Na3Ta2Ni3H12 in I-42m | ML-r2SCAN | intrinsic resistivity at 300 K 43.4 μΩ-cm
In0.5Al0.0625Ga0.4375As/AlxGa1−xP (x = 0.875) heterostructure on a (001) GaP substrate | ML-HSE06 + spin-orbit coupling (remark: this method failed a lab check) | valence-band edge of In0.5Al0.0625Ga0.4375As above that of Al0.875Ga0.125P 1.36 eV
amorphous zirconium-zinc-sulfur (55 at.% Zr, 22 at.% Zn and 23 at.% S) | ML-r²SCAN+rVV10 (remark: a learned potential made the glass) | density 6.27 g cm⁻³
Bi2Sn6Se9 in I4/m, Bi and Se on each other's sites, charge: 0 | ML-r2SCAN | antisite pair formation energy (nearby sites) 1.00 eV